Neural-network predictions for real and hypothetical materials.

ML-r2SCAN meta-GGA predicts that PbSi<sub>2</sub>O<sub>5</sub> (space group P2<sub>1</sub>/c, #14) has an index of refraction of 1.78.